| compound | space group | system | functional | result |
|---|---|---|---|---|
| calcium scandium sulfide CaSc2S4 | Fd-3m, No. 227 | point defect V_S⁰, sulfur-rich environment | ML-r2SCAN | defect formation enthalpy ΔH_f 4.67 eV |
| ScAsO4 | I-4m2 | - | ML-r2SCAN, quasi-harmonic to first order | r2SCAN-calculated average linear thermal expansivity at T = 300 K 2.9 10⁻⁶/K |